# Estimates from a network trained on simulations for possibly hypothetical materials (not simulated directly)

C<sub>4</sub>SbY<sub>6</sub> in Cmcm by ML-r²SCAN -> E<sub>f</sub> -0.64 eV/atom
a-Co–Nb–B (60 at.% Co, 8 at.% Nb and 32 at.% B) by ML-r²SCAN (remark: a learned potential made the glass) -> formation energy -0.07 eV/atom
amorphous HfO<sub>2</sub> with a crystalline VLaC<sub>2</sub> metal gate by ML-r²SCAN (remark: a learned potential made the glass) -> work of separation W<sub>sep</sub> without relaxation 2.64 J/m²
GaAs/In0.5625Al0.125Ga0.3125As0.875Sb0.125 on GaAs(001) by ML-HSE06+SOC (remark: this method failed a lab check) -> valence band discontinuity ΔE<sub>v</sub> (positive if higher in GaAs) -0.35 eV